Machine-learning estimates, not calculations

We ran ML-predicted r²SCAN+rVV10 on RuAl(110) bonded to ZrSi(210) (FeB type) (remark: this method has passed no lab check, and failed one on pairs that react) and found that its interfacial cleavage energy is 3.67 J/m². We ran ML-predicted r²SCAN+rVV10 on HfSiS(001) (P4/nmm)/Pd16S7(110) (I-43m) and found that its work of separation (WoS) is 1.43 J/m². When P6/mmm LaZn5(0001) on I4/mcm W5Si3(101) is calculated with ML-predicted r²SCAN+rVV10, the work of separation (WoS) is 3.6 J/m². When Ca(111) on MoB2(10−14) (rhombohedral MoB2 structure) is calculated with ML-predicted r²SCAN+rVV10 (remark: this method has passed no lab check, and failed one on pairs that react), the interfacial cleavage energy is 2.51 J/m². We ran ML-predicted r²SCAN+rVV10 on CdF2(111) (Fm-3m)/Ho2O2Se(0001) (P-3m1) and found that its work of separation (WoS) is 1.61 J/m². We ran ML-predicted r²SCAN+rVV10 on Fd-3m Ca2Nb2O7(110) on F-43m ZrCoBi(110) and found that its work of separation (WoS) is 1.15 J/m². We ran ML-predicted r²SCAN+rVV10 on Fddd TiGe2(111) on I41/amd YSi2(101) and found that its work of separation (WoS) is 2.09 J/m². We ran ML-predicted r²SCAN+rVV10 on LaRu2(111) (Fd-3m)/Zr(0001) (P6_3/mmc) and found that its work of separation (WoS) is 2.84 J/m².